## monoclinic Hg3Fe3Zn9BeSe16 (space group P2_1/m, no. 11), temp. 300 K
ML-r2SCAN+rVV10 results
lattice thermal conductivity (c): 1.26 W/(m K)

## Hf6Pt7Ga16 (space group Fm-3m), neutral Pt vacancy, Pt-rich
ML-r2SCAN meta-GGA results
unrelaxed formation energy: 2.26 eV